All results below come from a machine-learned surrogate that estimates what the named method would give; none is a calculation or measurement. Some random noise has been added.

The surrogate HSE06 value of the neutral binding energy (referenced to the two isolated neutral defects, positive if pairing is favoured) for a substitutional W atom immediately neighbouring the Na_i defect in Ge is about 1.2 eV.
The short answer is that the surrogate HSE06 interstitial binding energy (relative to the existing neutral cluster and a distant neutral interstitial, positive if bound) for silicon containing one Pd atom in an interstitial position attached to a dopant-vacancy complex of composition Se2V is 2.58 eV.
System: the Pd interstitial bound to a complex of one vacancy and four Sb on adjoining lattice sites in germanium (remark: all defects neutral); functional: surrogate HSE06; interstitial trapping energy: 1.38 eV.
For the Na-on-Si substitution with a single Au atom replacing Si as its nearest neighbour in SiGe, ordered as zinc blende (the real alloy is random), the neutral complex binding energy expected from surrogate HSE06 is 0.6 eV.
Our surrogate HSE06 estimate of the total neutral-cluster binding energy for a vacant site bordered by one Zn and three Si in substitutional positions in Ge (Fd-3m) is 1.09 eV.
Question: For the S_i defect bound to the vacancy-centred Be2V cluster in Si (remark: all defects neutral), what is the binding energy of the added interstitial in surrogate HSE06? Answer: 6.5 eV.
For a single Fe interstitial next to Fe on the Ge sublattice in Ge, we find the surrogate HSE06 pairing energy (isolated neutral defects minus neutral pair, positive if bound) to be 2.2 eV.
With surrogate HSE06, the pair binding strength (energy by which the neutral pair lies below its separate neutral constituents) for a complex of the O_Si substitutional defect and Mn on the Si sublattice at nearest-neighbour separation in SiGe (F-43m) is about 1.52 eV.
Estimated overall cluster binding energy (all species neutral, positive when more stable than the fully separated parts) for the Al2BV complex in silicon (surrogate HSE06): 2.7 eV.
For a system consisting of the 1NN complex of interstitial Co with a monovacancy in germanium, the surrogate HSE06 pair binding energy (neutral charge states, negative if unbound) is 3.02 eV.
